Surrogate-model predictions

V6Si5(010)/K2S3(010) / ML-predicted r2SCAN+rVV10 (remark: this method failed a lab check: work of separation) / work of separation: 2.39 J/m²
Ce(001) coating on NiGe(011) (MnP type) / ML-predicted r2SCAN+rVV10 (remark: this method has passed no lab check, and failed one on pairs that react) / work of separation: 3.15 J/m²
Fe3C(010)/Sb2Te(0001) / ML-predicted r2SCAN+rVV10 / work of separation: 2.18 J/m²
LuPd(110)/ScPO4(110) / ML-predicted r2SCAN+rVV10 (remark: this method failed a lab check: work of separation) / work of separation: 1.22 J/m²
R-3m NaErS2(10-14) on F-43m InP(110) / ML-predicted r2SCAN+rVV10 / work of separation: 0.56 J/m²
YCu5(0001)/CoGa3(001) / ML-predicted r2SCAN+rVV10 / work of separation: 2.9 J/m²
NdCd(111)/YB12(111) / ML-predicted r2SCAN+rVV10 / work of separation: 3.75 J/m²
Tl(0001) on Bi2O3(−101) (bismite structure) / ML-predicted r2SCAN+rVV10 (remark: this method failed a lab check: a work of adhesion's change between two substrates) / work of separation: 0.57 J/m²